Surrogate-model predictions for materials that may not exist:

amorphous Mg56Sr44 oxide / ML-r2SCAN+rVV10 (remark: a learned potential made the glass) / formation energy: -2.88 eV/atom
Nb2GaAl (P21/m) / ML-DFT (r2SCAN) / predicted band gap: 0.00 eV